Machine-learning estimates, not calculations

{"compound": "Pnna BiNbO4(010) on Fm-3m Ba2MgWO6(111)", "method": "ML-estimated r²SCAN+rVV10", "ideal work of separation [J/m^2]": 1.47}
{"compound": "Ia-3 In2O3(110) grown on P42/nmc ZrO2(100)", "method": "ML-estimated r²SCAN+rVV10", "ideal work of separation [J/m^2]": 2.76}
{"compound": "film of La(111) on B-terminated ScB2(11−21)", "method": "ML-estimated r²SCAN+rVV10", "remark": "this method has passed no lab check, and failed one on pairs that react", "ideal work of separation [J/m^2]": 3.59}
{"compound": "P63/mmc Hf(10-10) grown on Im-3m Li(100)", "method": "ML-estimated r²SCAN+rVV10", "ideal work of separation [J/m^2]": 1.74}
{"compound": "P-3m1 PdTe2(0001) on Fm-3m DyH2(111)", "method": "ML-estimated r²SCAN+rVV10", "ideal work of separation [J/m^2]": 1.47}
{"compound": "Pm-3m YPt3(100) grown on Fm-3m Co(111)", "method": "ML-estimated r²SCAN+rVV10", "ideal work of separation [J/m^2]": 3.81}
{"compound": "P-3m1 PdTe2(0001) grown on Pnma Ru2Si(001)", "method": "ML-estimated r²SCAN+rVV10", "ideal work of separation [J/m^2]": 2.05}
{"compound": "Pm-3m CsHgF3(110) on I-42m Cu2CdSnTe4(101)", "method": "ML-estimated r²SCAN+rVV10", "ideal work of separation [J/m^2]": 0.9}
{"compound": "film of La(111) on B-terminated YB2(0001)", "method": "ML-estimated r²SCAN+rVV10", "remark": "this method has passed no lab check, and failed one on pairs that react", "ideal work of separation [J/m^2]": 4.71}
{"compound": "P4/mmm TaRu(101) on F-43m CdTe(111)A", "method": "ML-estimated r²SCAN+rVV10", "remark": "this method failed a lab check: work of separation", "ideal work of separation [J/m^2]": 1.64}
{"compound": "Pbcn W2C(111) on Fm-3m Au(111)", "method": "ML-estimated r²SCAN+rVV10", "ideal work of separation [J/m^2]": 3.43}
{"compound": "Pm-3n Mo3Si(100) grown on P63/mmc Zr2InN(10-10)", "method": "ML-estimated r²SCAN+rVV10", "ideal work of separation [J/m^2]": 2.58}
{"compound": "Fm-3m Fe3Al(100) grown on P21/c Ca3WO6(001)", "method": "ML-estimated r²SCAN+rVV10", "remark": "this method failed a lab check: work of separation", "ideal work of separation [J/m^2]": 2.11}
{"compound": "film of RuAl(110) on LaGaO3(100)", "method": "ML-estimated r²SCAN+rVV10", "remark": "this method failed a lab check: a work of adhesion's change between two substrates", "ideal work of separation [J/m^2]": 2.26}
{"compound": "P-6m2 WN(0001) grown on P63/mmc Mg(10-11)", "method": "ML-estimated r²SCAN+rVV10", "ideal work of separation [J/m^2]": 3.99}
{"compound": "P-3m1 Ni2In3(10-10) grown on P6/mmm NbB2(11-20)", "method": "ML-estimated r²SCAN+rVV10", "ideal work of separation [J/m^2]": 2.9}
{"compound": "P6/mmm SrAg5(0001) on Pm-3m PrB6(111)", "method": "ML-estimated r²SCAN+rVV10", "ideal work of separation [J/m^2]": 1.63}
{"compound": "Pm-3m NbRh3(111) grown on P42/mnm MoO2(101)", "method": "ML-estimated r²SCAN+rVV10", "ideal work of separation [J/m^2]": 3.38}
{"compound": "P4/nmm PaAs2(001) grown on R-3 NaBiO3(0001)", "method": "ML-estimated r²SCAN+rVV10", "remark": "this method failed a lab check: work of separation", "ideal work of separation [J/m^2]": 4.62}
{"compound": "R-3m Sb(0001) on Fm-3m Co(111)", "method": "ML-estimated r²SCAN+rVV10", "ideal work of separation [J/m^2]": 1.69}
{"compound": "I4/mmm Y2BiO2(001) grown on C2/c Li3TaO4(001)", "method": "ML-estimated r²SCAN+rVV10", "remark": "this method failed a lab check: work of separation", "ideal work of separation [J/m^2]": 1.32}
{"compound": "Im-3m W(110) grown on Fm-3m PrH2(110)", "method": "ML-estimated r²SCAN+rVV10", "ideal work of separation [J/m^2]": 2.59}
{"compound": "P-6m2 NbN(10-12) grown on Pbcn W2C(101)", "method": "ML-estimated r²SCAN+rVV10", "ideal work of separation [J/m^2]": 5.01}
{"compound": "R-3m RbNdSe2(10-14) on F-43m YPtSb(110)", "method": "ML-estimated r²SCAN+rVV10", "ideal work of separation [J/m^2]": 0.75}